CuGd₂Co₃O₈ in R3m / ML-HSE / estimated band gap 1.36 eV
MgB2GeN4 in Pmn21 / ML-DD-RSH-CAM with spin-orbit coupling / estimated band gap 5.74 eV
La2Be3B6MoO18 in Cc / ML-HSE / estimated band gap 3.94 eV
Ag₂GaAlTe₄ in I-4 / ML-HSE / estimated band gap 1.63 eV